ML-DFT-r2SCAN gives the (31-1) surface of ZrTiGaGe2 (C2/m) a work function of 4.29 eV.

ML-DFT-r2SCAN predicts that the (101) surface plane of Ba6Bi7O21 (barium bismuth oxide) (No. 7) has a work function of 4.13 eV.

ML-r²SCAN+rVV10 gives CsAsS3 (No. 71) a mean electron mass of 0.94 electron masses.

ML-DFT-r2SCAN predicts that Ta6Lu2Gd4N6O15 (No. 8) has a hole mass of 2.04 m_e.

ML-r²SCAN+rVV10 with HSE06 band edges predicts that I4/mmm titanium trialuminide (101) deposited on Fm-3m lithium fluoride (100) (remark: this method failed a lab check) has an electron barrier of 4.67 eV.

ML-r²SCAN+rVV10 with HSE06 band edges predicts that P63mc InN(0001)A on R-3m NiBr2(0001) has a valence offset (film less substrate) of 0.79 eV.

ML-DFT-r2SCAN gives glassy SiO2–Ta2O5–MgO–TiO2 (55.2 mol% SiO2, 22.7 mol% Ta2O5, 13.5 mol% MgO, 8.6 mol% TiO2) (remark: a learned potential made the glass) a formation energy of -2.94 eV/atom.

ML-r²SCAN+D3 predicts that amorphous Ge5As5Te90 (remark: a learned potential made the glass) has an estimated gap without tail states of 0.86 eV.

ML-DFT-r2SCAN predicts that melt-quenched amorphous Fe58Ti17B25 (at.%) (remark: a learned potential made the glass) has a density of 6.58 g/cm³.

ML-r²SCAN+rVV10 with HSE06 band edges predicts that P4_2/nmc hafnium oxide (101) covered by I-42d copper indium sulfide (110) has a valence offset (film less substrate) of 2.89 eV.

ML-r²SCAN+D3 gives amorphous Ge31Si16As7Se24S22 (remark: a learned potential made the glass) an estimated gap without tail states of 1.61 eV.

ML-HSE06 + SOC predicts that the CdSeTe (Te content 93.75%)/CdSeTe (Te content 43.75%) heterojunction, pseudomorphic on In0.875Al0.125Sb(001) (remark: this method failed a lab check) has an electron barrier from the first layer into the second of -0.34 eV.

ML-DFT-r2SCAN gives HfZrRuIr (F-43m) a plasma frequency of 5.41 eV.

ML-DFT-r2SCAN predicts that a neutral Pd monovacancy in ScPdB (scandium palladium boride) (No. 63) (Pd-rich limit) has a defect formation energy of 2.18 eV.

ML-r²SCAN+rVV10 with HSE06 band edges gives R-3c GaF3(10-11) on R-3m NaErS2(10-14) (remark: 4f levels left out) a valence offset (film less substrate) of -5.07 eV.

ML-r²SCAN with HSE06's shift predicts that amorphous In46Sn35W19 oxide (remark: a learned potential made the glass; this method failed a lab check) has an estimated Tauc gap of 3.23 eV.

ML-DFT-r2SCAN gives the (10-11) surface of Ca4PdAg2Ga (R-3m) a work function of 2.81 eV.

ML-r²SCAN+U gives potassium pentafluoromanganate(III) (No. 118) a shear modulus of 16.1 GPa.

ML-DFT-r2SCAN predicts that Ba2IrGe (C2/m) has a resistivity at 300 K of 82 μΩ cm.

ML-DFT-r2SCAN gives glassy Ta0.54Si0.46ON0.85 (remark: a learned potential made the glass) a static dielectric constant of 14.3.

ML-DFT-r2SCAN predicts that NpIn7Ge6Au3 (No. 97) has a bulk modulus of 67 GPa.

ML-DFT-r2SCAN gives TiCr2/AlGaAs2(001) an interface energy of 0.45 J/m².

ML-r²SCAN with HSE06 band edges predicts that V3Pd/zinc oxide (0001) (remark: this method failed a lab check) has an electron barrier of -0.77 eV.

ML-DFT-r2SCAN predicts that the (112) surface plane of Hf4InC2 (hafnium indium carbide) (No. 63) has a surface energy of 1.96 J/m².